Output of a DFT surrogate for real and hypothetical materials (not first-principles results)

Formula & Symmetry & Theory & Result \\
\hline
orthorhombic Ca$_2$Ga$_2$O$_5$(010)/tetragonal magnesium fluoride (110) & - & ML-r2SCAN+rVV10 with HSE06 band edges & valence offset (film less substrate) 3.59 eV \\
Mg$_2$AlY$_3$Se$_8$ & C2/m & ML-r²SCAN & formation energy -1.73 eV per atom \\
Zr3Si2 on β-Ga2O3(001) & - & ML-r²SCAN & interface energy -2.19 J/m² \\
WSSe monolayer (Se side down) on a zinc(10$\bar{1}$0) electrode & - & ML-r2SCAN+rVV10 & unrelaxed work of separation 0.40 J/m² \\